Surrogate-model predictions

1. alpha-stannous oxide, interstitial vanadium complexed with a C atom occupying a Sn lattice site: ML-predicted HSE06 binding energy Eb (p-type limit, EF = Ev, energy released on pairing) 1.14 eV
2. polar orthorhombic hafnia in No. 29, interstitial H complexed with a B atom occupying a Hf lattice site: ML-estimated HSE06 binding energy Eb ((B_Hf–H_i) (q = 0) formed from B_Hf (q = -1) + H_i (q = +1), energy released on pairing) 1.37 eV
3. molybdenite (molybdenum disulphide) in No. 194, Li atom occupying a Mo lattice site complexed with a Cl atom occupying a S lattice site: ML-HSE06 binding energy Eb (neutral pair from neutral constituents, energy released on pairing) 2.26 eV
4. rutile germania in No. 136, V_Ge-mediated Fe_Ge diffusion, triply negative: surrogate HSE06 migration barrier 2.92 eV
5. monoclinic zirconium dioxide, Si atom occupying a Zr lattice site complexed with a Na atom occupying a Zr lattice site: ML-estimated HSE06 binding energy Eb ((Na_Zr–Si_Zr) (q = 0) formed from Na_Zr (q = -1) + Si_Zr (q = +1), energy released on pairing) 1.32 eV
6. hafnium orthosilicate (HfSiO4) in No. 141, O vacancy complexed with a Na atom occupying a Si lattice site: surrogate HSE06 (remark: shallow levels aren't counted) transition level ε(+3/+2) measured from the VBM 0.42 eV
7. 4H-silicon carbide, vanadium atom occupying a Si lattice site complexed with a Be atom occupying a Si lattice site: estimated HSE06 binding energy Eb ((Be_Si–vanadium_Si) (q = -3) formed from Be_Si (q = -2) + vanadium_Si (q = -1), energy released on pairing) -0.84 eV
8. HZO (HfZrO4) in No. 7, Hf vacancy complexed with an Y atom occupying a Hf lattice site, ordered alloy: ML-estimated HSE06 (remark: shallow levels aren't counted) transition level ε(0/−1) measured from the VBM 1.08 eV
9. rutile SnO2 in P42/mnm, C on O's site next to interstitial Li: ML-predicted HSE06 (remark: shallow levels aren't counted) transition level ε(+3/0) measured from the VBM 2.19 eV
10. 2H-tungsten disulphide, interstitial N complexed with a Ga atom occupying a W lattice site: ML-HSE06 binding energy Eb (neutral pair from neutral constituents, energy released on pairing) 1.51 eV
11. monoclinic gallium(III) oxide, Li atom occupying a Ga lattice site complexed with an As atom occupying a Ga lattice site: ML-estimated HSE06 binding energy Eb ((As_Ga–Li_Ga) (q = -2) formed from As_Ga (q = 0) + Li_Ga (q = -2), energy released on pairing) 0.23 eV
12. β-silicon nitride, interstitial Cr complexed with a Si-on-N antisite defect: estimated HSE06 binding energy Eb ((Si_N–Cr_i) (q = 0) formed from Si_N (q = -1) + Cr_i (q = +1), energy released on pairing) 2.13 eV
13. c-indium(III) oxide, interstitial H complexed with a S atom occupying an O lattice site: surrogate HSE06 (remark: shallow levels aren't counted) transition level ε(+3/+1) measured down from the CBM 1.36 eV
14. zinc blende ZnTe in No. 216, V_Te-mediated C_Te diffusion, doubly negative: ML-predicted r²SCAN migration barrier 2.09 eV
15. Si2N2O in Cmc21, O on N's site next to interstitial Co: ML-estimated HSE06 binding energy Eb (EF = Ev + Eg/2, energy released on pairing) -0.21 eV
16. wurtzite gallium(III) nitride in No. 186, interstitial H complexed with the Ga self-interstitial: ML-HSE06 binding energy Eb (n-type limit, EF = Ec, energy released on pairing) 1.77 eV
17. rutile titania in No. 136, Co hopping between interstitial positions, doubly positive: surrogate r²SCAN migration barrier 1 eV
18. α-quartz silicon dioxide, F atom occupying an O lattice site complexed with a Ba atom occupying a Si lattice site: ML-predicted HSE06 binding energy Eb (neutral pair from neutral constituents, energy released on pairing) 6.5 eV
19. wurtzite zinc(II) oxide in No. 186, interstitial Cu complexed with a C atom occupying a Zn lattice site: surrogate HSE06 binding energy Eb (EF = Ev + Eg/2, energy released on pairing) -0.16 eV
20. wurtzite aluminum nitride in No. 186, Pd hopping between interstitial positions, singly positive: ML-predicted r²SCAN migration barrier 0.92 eV
21. zinc blende boron nitride, O atom occupying a N lattice site complexed with an As atom occupying a B lattice site: surrogate HSE06 (remark: shallow levels aren't counted) transition level ε(+1/−1) measured from the VBM 4.43 eV
22. alpha-germanium, interstitial K complexed with S at a substitutional site: ML-HSE06 binding energy Eb (n-type limit, EF = Ec, energy released on pairing) 0.7 eV
23. zinc blende ZnSe in No. 216, V_Zn-mediated Hf_Zn diffusion, doubly negative: estimated r²SCAN migration barrier 1.65 eV
24. WC-type tantalum mononitride in No. 187, V_N-mediated La_N diffusion: surrogate r²SCAN migration barrier 5.15 eV
25. zinc blende aluminum arsenide in No. 216, Au hopping between interstitial positions, singly positive: ML-r²SCAN migration barrier 0.43 eV
26. zinc blende gallium(III) arsenide in No. 216, La atom occupying a Ga lattice site complexed with a Be atom occupying a Ga lattice site: ML-estimated HSE06 binding energy Eb ((Be_Ga–La_Ga) (q = -1) formed from Be_Ga (q = -1) + La_Ga (q = 0), energy released on pairing) 0.21 eV
27. fluorite-type nickel disilicide in No. 225, V_Ni-mediated Ge_Ni diffusion: estimated r²SCAN migration barrier 3.2 eV
28. rock salt titanium mononitride in No. 225, V_N-mediated Co_N diffusion: ML-estimated r²SCAN migration barrier 3.55 eV
29. C in Fd-3m, S on C's site next to interstitial Li: ML-HSE06 binding energy Eb (neutral pair from neutral constituents, energy released on pairing) 2.78 eV
30. alpha-aluminum oxide, interstitial Li complexed with an Ag atom occupying an Al lattice site: surrogate HSE06 binding energy Eb (neutral pair from neutral constituents, energy released on pairing) 7.67 eV
31. zinc blende indium(III) phosphide, W atom occupying an In lattice site complexed with a Ta atom occupying an In lattice site: ML-HSE06 binding energy Eb ((Ta_In–W_In) (q = +1) formed from Ta_In (q = 0) + W_In (q = +1), energy released on pairing) 0.35 eV
32. ordered zinc blende SiGe in No. 216, vanadium hopping between interstitial positions, singly negative: ML-predicted r²SCAN migration barrier 1.22 eV